Machine-learned estimates follow: all values approximate what the named method would give, and none is a calculation or measurement. Some random noise has been added.

With surrogate r2SCAN+rVV10, the relaxed work of separation (cost per unit area of detaching the film, with the impurity on the more favourable face) for the Mo(110)/Si-ended FeSi-type CoSi(111) stack with 3.0 F atoms per square nanometre between the layers (remark: this method has passed no lab check, and failed one on pairs that react) is 3.02 J/m2.
Q: What is the surrogate r2SCAN+rVV10 interfacial work of separation for an overlayer of K(110) on wurtzite-type GaN(10-10) with 13.0 atoms/nm² of B at the buried interface (remark: this method failed its lab check)? A: 1.2 J/m2.
Based on surrogate r2SCAN+rVV10, the relaxed work of separation for the Zn(0001)-on-TaB(111) (CrB structure) interface carrying 11.1 atoms of Cl per square nanometre (remark: this method has passed no lab check, and failed one on pairs that react) is estimated at 0.59 J/m².
We report the surrogate r2SCAN relaxed film-substrate work of separation for the Nb(110)/S-ended 211 MAX-type Ti2SC(0001) stack with a sheet density of 9.0e14 Mg atoms per cm² between the layers (remark: not checked against measurements) as 2.0 J/m².
Surrogate r2SCAN+rVV10 predicts the work of separation (relaxed, with the impurity staying on whichever surface gives the lower energy) for Cu(111)/orthorhombic perovskite-type LaScO3(100) with 5.8e14 atoms/cm² of H between film and substrate (remark: this method failed a lab check: a work of adhesion's change between two substrates) to be about 1.2 J/m².
The surrogate r2SCAN+rVV10 relaxed work of adhesion for a film of In(101) on Nb-ended 211 MAX-type Nb2AlC(0001) with 4.0 Ti atoms per square nanometre at the interface (remark: this method has passed no lab check, and failed one on pairs that react) is 3.5 J/m2.
Applied to Ir(111)/VN(001) (rock salt structure) with 0.43 ML of B between film and substrate (remark: not checked against measurements), surrogate r2SCAN gives the work of separation (relaxed, with the impurity staying on whichever surface gives the lower energy) as 2.3 J/m2.
With surrogate r2SCAN+rVV10, the relaxed separation energy per unit area for TiAl(101) on polar orthorhombic hafnia-type ZrO2(210) with O at an areal density of 4.3 nm^-2 trapped beneath the film (remark: this method failed a lab check: a work of adhesion's change between two substrates) is 1.52 J/m².
The surrogate r2SCAN prediction for the work of separation after relaxation of the interface between Cu(111) and TiN(110) (rock salt structure) containing an amount of C equivalent to 0.58 ML (remark: not checked against measurements) is 1.9 J/m2.
Checked the surrogate r2SCAN relaxed work of separation for the Co(0001)-on-TiO2(101) (rutile structure) interface carrying 0.13 ML of C (remark: not checked against measurements) and got about 0.9 J/m².
As for the Pd(001)/tetragonal zirconia-type ZrO2(101) boundary decorated with Cl at 9.9 atoms per nm² (remark: not checked against measurements), the work of separation (relaxed, with the impurity staying on whichever surface gives the lower energy) with surrogate r2SCAN comes out at about 0.27 J/m2.
This section concerns Re(0001) on rutile-type TiO2(101) with H at a coverage of 0.87 ML trapped beneath the film (remark: not checked against measurements), whose work of adhesion (energy per area to part the interface into relaxed surfaces, leaving the impurity where the energy is lower) in surrogate r2SCAN is 0.32 J/m2.
Entry for a film of Ir(111) on YTaO4(010) (M′-fergusonite structure) with B impurities at 7.5e14 cm⁻² at the interface (remark: this method failed a lab check: a work of adhesion's change between two substrates): surrogate r2SCAN+rVV10 work of adhesion (energy per area to part the interface into relaxed surfaces, leaving the impurity where the energy is lower) = 2.1 J/m².
The relaxed film-substrate work of separation for the CoAl(110)/γ-LiAlO2-type LiAlO2(100) interface after the addition of 1/4 ML of N (remark: not checked against measurements), according to surrogate r2SCAN, is 0.6 J/m².
The surrogate r2SCAN+rVV10 relaxed work of adhesion for SnO(001) (litharge structure) covered first with 7.0 atoms/nm² of F and then with Sn(100) (remark: this method failed a lab check: a work of adhesion's change between two substrates) is about 0.8 J/m².
